Estimated by a model fitted to DFT

{"compound": "4H-SiC", "system": "Mg_Si-Zn_C complex", "method": "ML-predicted HSE06", "remark": "shallow levels aren't counted", "CBM-referenced depth of ε(0/-1) [eV]": 1.83}
{"compound": "baddeleyite-type HfO2", "system": "substitutional Al on the Hf site immediately neighbouring Be occupying one Hf site", "method": "surrogate HSE06", "remark": "shallow levels aren't counted", "0/-1 level, VBM-referenced [eV]": 1.17}
{"compound": "α-Al2O3", "space_group": "R-3c", "system": "Be on Al's site next to In on Al's site", "method": "ML-estimated HSE06", "remark": "shallow levels aren't counted", "-1/-3 level relative to the VBM [eV]": 8.03}
{"compound": "InGaZnO4", "space_group": "P2/m", "system": "nearest-neighbor pair of an extra, interstitial Fe atom and Zn substituting for Ga, an ordered alloy", "method": "ML-estimated HSE06", "binding energy (positive if they attract) (Zn_Ga(0) + Fe_i(+3) → Zn_Ga–Fe_i(+3)) [eV]": 1.54}
{"compound": "monoclinic ZrO2", "system": "nearest-neighbour configuration of one Se atom in place of a host O atom and C at a site normally held by O", "method": "ML-HSE06", "remark": "shallow levels aren't counted", "+2/+1 transition level relative to the CBM (downward) [eV]": 2.31}
{"compound": "zinc-blende GaAs", "system": "C_Ga-Ge_Ga complex", "method": "ML-predicted HSE06", "binding energy (positive if they attract) (between neutral defects) [eV]": 0.48}
{"compound": "wurtzite AlN", "space_group": "P63mc", "system": "Te_N-Ti_Al pair", "method": "surrogate HSE06", "remark": "shallow levels aren't counted", "0/-1 level relative to the VBM [eV]": 5.51}
{"compound": "β-Ga2O3", "system": "Zn on Ga's site next to interstitial Ni", "method": "ML-predicted HSE06", "remark": "shallow levels aren't counted", "transition level above valence band (+1/0) [eV]": 3.02}
{"compound": "rutile GeO2", "space_group": "P42/mnm", "system": "I_O substitution next to substitutional Sr on the Ge sublattice", "method": "ML-predicted HSE06", "remark": "shallow levels aren't counted", "position of the +4/+3 level above the VBM [eV]": 0.41}
{"compound": "bixbyite In2O3", "space_group": "Ia-3", "system": "Be_i-N_i complex", "method": "ML-estimated HSE06", "remark": "shallow levels aren't counted", "ε(+4/+3) measured down from the conduction band edge [eV]": 2.12}
{"compound": "Ge", "system": "Ta_i in the +3 charge state, diamond-cubic", "method": "ML-estimated r2SCAN", "long-range migration barrier [eV]": 1.47}